Estimates for ideal, clean interfaces

Compound, Method, Remark, Work of separation W_sep [J/m^2]
cubic Ca (111)/L12 Ni3Si (100), estimated r²SCAN+rVV10, -, 2.81
CsCl-type YbPd (111)/layered LiNbO2 (0001), estimated r²SCAN+rVV10, this method failed a lab check: work of separation, 1.17
P4/mmm MnGa(001) on I4/mcm AgAuF4(100), estimated r²SCAN+rVV10, this method failed a lab check: work of separation, 3.98
P63/mmc Re(10-11) on P63mc MoN(11-20), estimated r²SCAN+rVV10, -, 5.01